Formula  Theory  Remark  Electron barrier from the first layer into the second [eV]
KNb$_{0.5}$Sb$_{0.5}$O$_3$/AgNbO$_3$ heterojunction, (001) orientation, at the in-plane lattice constant of Ba$_{0.5}$Pb$_{0.5}$SnO$_3$  an ML model of a dielectric-dependent hybrid + spin-orbit coupling  this method failed a lab check  -0.94
KTaO3/Sr0.5Pb0.5Hf0.5Ti0.5O3 on BaTiO3(001)  an ML model of a dielectric-dependent hybrid + spin-orbit coupling  this method failed a lab check  0.72
SrZrO$_3$/BiAlO$_3$ heterojunction, (001) orientation, at the in-plane lattice constant of NdScO$_3$  an ML model of a dielectric-dependent hybrid + spin-orbit coupling  this method failed a lab check  -2.08
SrSn$_{0.25}$Ti$_{0.75}$O$_3$/K$_{0.5}$Ag$_{0.5}$NbO$_3$ heterojunction, (001) orientation, at the in-plane lattice constant of KNbO$_3$  an ML model of a dielectric-dependent hybrid + spin-orbit coupling  this method failed a lab check  -0.64
KTaO$_3$/SrZrO$_3$ heterojunction, (001) orientation, at the in-plane lattice constant of BiInO$_3$  an ML model of a dielectric-dependent hybrid + spin-orbit coupling  this method failed a lab check  1.85
Ba0.5Sr0.5ZrO3/SrHf0.5Sn0.5O3 on BaTiO3(001)  an ML model of a dielectric-dependent hybrid + spin-orbit coupling  this method failed a lab check  1.15
β-Al$_{0.5}$Ga$_{1.5}$O$_3$/β-Al$_{0.75}$In$_{0.5}$Ga$_{0.75}$O$_3$ heterojunction, (010) orientation, at the in-plane lattice constant of β-Al$_{0.25}$Ga$_{1.75}$O$_3$  an ML model of a dielectric-dependent hybrid + spin-orbit coupling  this method failed a lab check  -0.57
β-In0.25Ga1.75O3/β-Al1.25In0.25Ga0.5O3 on β-Ga2O3(−201)  an ML model of a dielectric-dependent hybrid + spin-orbit coupling  this method failed a lab check  0.80
β-Al0.5In0.25Ga1.25O3/β-Al1.5In0.25Ga0.25O3 on β-Al0.75In0.5Ga0.75O3(010)  an ML model of a dielectric-dependent hybrid + spin-orbit coupling  this method failed a lab check  0.70
β-Al$_{1.25}$In$_{0.5}$Ga$_{0.25}$O$_3$/β-Al$_{0.25}$In$_{0.5}$Ga$_{1.25}$O$_3$ heterojunction, (001) orientation, at the in-plane lattice constant of β-AlIn$_{0.5}$Ga$_{0.5}$O$_3$  an ML model of a dielectric-dependent hybrid + spin-orbit coupling  this method failed a lab check  -0.58
Sr$_{0.5}$Pb$_{0.5}$ZrO$_3$/La$_{0.5}$Bi$_{0.5}$LuO$_3$ heterojunction, (001) orientation, at the in-plane lattice constant of LaScO$_3$  an ML model of a dielectric-dependent hybrid + spin-orbit coupling  this method failed a lab check  -0.29
β-AlGaO$_3$/β-Al$_{1.5}$Ga$_{0.5}$O$_3$ heterojunction, (001) orientation, at the in-plane lattice constant of β-Ga$_2$O$_3$  an ML model of a dielectric-dependent hybrid + spin-orbit coupling  this method failed a lab check  0.37
KNbO$_3$/K$_{0.5}$Ag$_{0.5}$TaO$_3$ heterojunction, (001) orientation, at the in-plane lattice constant of SrZrO$_3$  an ML model of a dielectric-dependent hybrid + spin-orbit coupling  this method failed a lab check  0.70
La$_{0.5}$Y$_{0.5}$Sc$_{0.75}$Lu$_{0.25}$O$_3$/K$_{0.5}$Ag$_{0.5}$TaO$_3$ heterojunction, (001) orientation, at the in-plane lattice constant of LaGaO$_3$  an ML model of a dielectric-dependent hybrid + spin-orbit coupling  this method failed a lab check  -2.81
Sr0.5Pb0.5Zr0.75Hf0.25O3/SrHf0.25Sn0.75O3 on SrTiO3(001)  an ML model of a dielectric-dependent hybrid + spin-orbit coupling  this method failed a lab check  0.15
PbTiO3/KTa0.5Nb0.5O3 on K0.5Ag0.5Ta0.75Sb0.25O3(001)  an ML model of a dielectric-dependent hybrid + spin-orbit coupling  this method failed a lab check  -0.19
LaAlO$_3$/CaHfO$_3$ heterojunction, (001) orientation, at the in-plane lattice constant of SrTiO$_3$  an ML model of a dielectric-dependent hybrid + spin-orbit coupling  this method failed a lab check  0.93
La$_{0.5}$Bi$_{0.5}$Al$_{0.75}$In$_{0.25}$O$_3$/La$_{0.5}$Y$_{0.5}$LuO$_3$ heterojunction, (001) orientation, at the in-plane lattice constant of KTaO$_3$  an ML model of a dielectric-dependent hybrid + spin-orbit coupling  this method failed a lab check  2.49
YInO3/SrSnO3 on Ba0.5Sr0.5TiO3(001)  an ML model of a dielectric-dependent hybrid + spin-orbit coupling  this method failed a lab check  -1.22
CaTiO3/SrSn0.75Ti0.25O3 on YScO3(001)  an ML model of a dielectric-dependent hybrid + spin-orbit coupling  this method failed a lab check  0.98
β-Al$_{1.5}$In$_{0.5}$O$_3$/β-Al$_{0.25}$In$_{0.25}$Ga$_{1.5}$O$_3$ heterojunction, ($\bar{2}$01) orientation, at the in-plane lattice constant of β-Al$_{0.75}$Ga$_{1.25}$O$_3$  an ML model of a dielectric-dependent hybrid + spin-orbit coupling  this method failed a lab check  -0.86
KTa$_{0.75}$Sb$_{0.25}$O$_3$/LaScO$_3$ heterojunction, (001) orientation, at the in-plane lattice constant of SrTiO$_3$  an ML model of a dielectric-dependent hybrid + spin-orbit coupling  this method failed a lab check  2.51
KNbO$_3$/PbHf$_{0.75}$Ti$_{0.25}$O$_3$ heterojunction, (001) orientation, at the in-plane lattice constant of BaZr$_{0.75}$Sn$_{0.25}$O$_3$  an ML model of a dielectric-dependent hybrid + spin-orbit coupling  this method failed a lab check  1.08
BaTiO3/LaAl0.5Sc0.5O3 on NdScO3(001)  an ML model of a dielectric-dependent hybrid + spin-orbit coupling  this method failed a lab check  2.80